Machine-learning estimates, not calculations

{"compound": "α-Ga(100) deposited on low-BaSi2O5(100)", "method": "ML-predicted r2SCAN+rVV10", "remark": "this method failed a lab check: work of separation", "ideal work of separation [J/m^2]": 0.46}
{"compound": "cubic ScPd3(110) deposited on tetragonal CuInSe2(110)", "method": "ML-predicted r2SCAN+rVV10", "remark": "this method failed a lab check: work of separation", "ideal work of separation [J/m^2]": 2.28}